Surrogate-model predictions

Within estimated HSE, interstitial Cu next to interstitial Na in diamond cubic Si [Fd-3m] is found to have an E_b (neutral defects, energy cost of separating the pair) of 0.37 eV. The complex formed by a B dopant on a Ga site and a Si dopant on a Ga site (B_Ga–Si_Ga) in β-gallium sesquioxide [C2/m, monoclinic] was studied in estimated HSE, where its E_b ((B_Ga–Si_Ga)^+2 formed from B_Ga^+1 + Si_Ga^+1, energy cost of separating the pair) equals -0.13 eV. Within surrogate HSE, the complex formed by a Ca dopant on an Al site and interstitial O (Ca_Al–O_i) in alpha-aluminum(III) oxide [R-3c, rhombohedral] is found to have an E_b (Fermi energy at the conduction band edge, energy cost of separating the pair) of -0.12 eV. Fe on Si's site next to Li on Si's site in α-quartz SiO2 [P3221] was studied in ML-HSE, where its E_b (Fermi energy at mid-gap, energy cost of separating the pair) equals 0.12 eV. The complex formed by a C dopant on a Si site and a Mg dopant on a Si site (C_Si–Mg_Si) in beta-trisilicon tetranitride [P63/m, hexagonal] was studied in ML-estimated HSE, where its E_b ((C_Si–Mg_Si)^-4 formed from C_Si^-2 + Mg_Si^-2, energy cost of separating the pair) equals -1.02 eV. The complex formed by an Al dopant on an In site and an Al dopant on an In site (Al_In–Al_In) in ZB indium monophosphide was studied in surrogate HSE, where its E_b (Fermi energy at the valence band edge, energy cost of separating the pair) equals -0.1 eV. Within ML-HSE, the complex formed by a B dopant on a Ge site and K in an interstitial position (B_Ge–K_i) in zinc-blende GeSi [F-43m, cubic] (modeled as an ordered alloy) is found to have an E_b ((B_Ge–K_i)^0 formed from B_Ge^-1 + K_i^+1, energy cost of separating the pair) of 0.32 eV. The complex formed by Cu in an interstitial position and F in an interstitial position (Cu_i–F_i) in argutite (germanium(IV) oxide) was studied in estimated HSE, where its E_b ((Cu_i–F_i)^+2 formed from Cu_i^+2 + F_i^0, energy cost of separating the pair) equals 0.75 eV. Within estimated HSE, the complex formed by an Al dopant on a Zn site and a Hf dopant on a Zn site (Al_Zn–Hf_Zn) in sphalerite zinc monoselenide is found to have an E_b (neutral defects, energy cost of separating the pair) of 0.14 eV. The complex formed by a Mo dopant on a W site and a P dopant on a S site (Mo_W–P_S) in 2H-tungsten(IV) sulfide was studied in surrogate HSE, where its E_b (Fermi energy at the conduction band edge, energy cost of separating the pair) equals -0.12 eV. Ta on Al's site next to a vacancy of N in wurtzite AlN [P63mc] was studied in ML-HSE, where its E_b ((Ta_Al–V_N)^0 formed from Ta_Al^0 + V_N^0, energy cost of separating the pair) equals 3.06 eV. The complex formed by a Lu dopant on a Hf site and a N dopant on an O site (Lu_Hf–N_O) in polar orthorhombic hafnium(IV) oxide [Pca21, orthorhombic] was studied in ML-estimated HSE, where its E_b ((Lu_Hf–N_O)^+4 formed from Lu_Hf^-1 + N_O^+5, energy cost of separating the pair) equals 1.09 eV. Within ML-predicted HSE, a vacancy of Y next to interstitial Cu in cubic Y2O3 [Ia-3] is found to have an E_b ((V_Y–Cu_i)^0 formed from V_Y^-2 + Cu_i^+2, energy cost of separating the pair) of 3.61 eV. The complex formed by a C dopant on a La site and a Fe dopant on a La site (C_La–Fe_La) in hexagonal lanthanum sesquioxide was studied in surrogate HSE, where its E_b ((C_La–Fe_La)^+2 formed from C_La^+1 + Fe_La^+1, energy cost of separating the pair) equals 0.72 eV. Ru on C's site next to Sc on C's site in 3C-SiC [F-43m] was studied in ML-HSE, where its E_b ((Ru_C–Sc_C)^+3 formed from Ru_C^+2 + Sc_C^+1, energy cost of separating the pair) equals 1.16 eV. Within ML-HSE, Al on Sn's site next to La on Sn's site in alpha-SnO [P4/nmm] is found to have an E_b ((Al_Sn–La_Sn)^+2 formed from Al_Sn^+1 + La_Sn^+1, energy cost of separating the pair) of 0.01 eV. A vacancy of Hf next to a vacancy of Hf in HfZrO4 [Pc] (an ordered alloy) was studied in estimated HSE, where its E_b (neutral defects, energy cost of separating the pair) equals 1.47 eV. Within estimated HSE, N on O's site next to Na on In's site in bixbyite In2O3 [Ia-3] is found to have an E_b (Fermi level at the host's own trapped hole's level, energy cost of separating the pair) of 3.51 eV. The complex formed by a Cl dopant on a Te site and a Sn dopant on a Zn site (Cl_Te–Sn_Zn) in zinc-blende ZnTe was studied in surrogate HSE, where its E_b ((Cl_Te–Sn_Zn)^+1 formed from Cl_Te^+1 + Sn_Zn^0, energy cost of separating the pair) equals 0.7 eV. The complex formed by a F dopant on a N site and a La dopant on a Ga site (F_N–La_Ga) in wurtzite gallium mononitride [P63mc, hexagonal] was studied in surrogate HSE, where its E_b ((F_N–La_Ga)^0 formed from F_N^0 + La_Ga^0, energy cost of separating the pair) equals 1.1 eV. Within ML-predicted HSE, the complex formed by a Cl dopant on a Te site and Co in an interstitial position (Cl_Te–Co_i) in cubic cadmium(II) telluride is found to have an E_b (neutral defects, energy cost of separating the pair) of 0.09 eV. Within estimated HSE, Al on Ga's site next to Hf on Ga's site in zinc-blende GaAs [F-43m] is found to have an E_b ((Al_Ga–Hf_Ga)^+1 formed from Al_Ga^0 + Hf_Ga^+1, energy cost of separating the pair) of -0.01 eV. Within ML-predicted HSE, the complex formed by a Re dopant on a Sr site and vanadium in an interstitial position in tetragonal strontium titanium trioxide [I4/mcm, tetragonal] is found to have an E_b ((Re_Sr–vanadium_i)^-1 formed from Re_Sr^0 + vanadium_i^0 + e⁻, energy cost of separating the pair) of 1.4 eV. The complex formed by a substitutional Al atom and a substitutional vanadium atom in cubic diamond (carbon) was studied in estimated HSE, where its E_b ((Al_C–vanadium_C)^+1 formed from Al_C^0 + vanadium_C^+1, energy cost of separating the pair) equals 1.47 eV. Within ML-predicted HSE, the complex formed by an Al dopant on a Ga site and N in an interstitial position (Al_Ga–N_i) in indium gallium zinc oxide [P2/m, monoclinic] (modeled as an ordered alloy) is found to have an E_b (neutral defects, energy cost of separating the pair) of 0.15 eV. C on Zr's site next to Ca on Zr's site in monoclinic ZrO2 [P21/c] was studied in ML-HSE, where its E_b ((C_Zr–Ca_Zr)^+1 formed from C_Zr^+1 + Ca_Zr^0, energy cost of separating the pair) equals 1.42 eV. The complex formed by a substitutional In atom and a substitutional Ti atom (In_Ge–Ti_Ge) in diamond-cubic germanium [Fd-3m, cubic] was studied in ML-estimated HSE, where its E_b ((In_Ge–Ti_Ge)^-1 formed from In_Ge^-1 + Ti_Ge^0, energy cost of separating the pair) equals 0.02 eV. Within ML-predicted HSE, F on O's site next to interstitial Li in rutile SnO2 [P42/mnm] is found to have an E_b ((F_O–Li_i)^+2 formed from F_O^+1 + Li_i^+1, energy cost of separating the pair) of -0.34 eV. The complex formed by a Cl dopant on a S site and a Fe dopant on a Mo site (Cl_S–Fe_Mo) in molybdenite (moly disulfide) [P63/mmc, hexagonal] was studied in ML-HSE, where its E_b ((Cl_S–Fe_Mo)^+1 formed from Cl_S^+1 + Fe_Mo^0, energy cost of separating the pair) equals 0.11 eV. The complex formed by a Li dopant on a W site and a Mo dopant on a W site (Li_W–Mo_W) in 2H-tungsten(IV) selenide was studied in ML-estimated HSE, where its E_b (neutral defects, energy cost of separating the pair) equals 0.12 eV.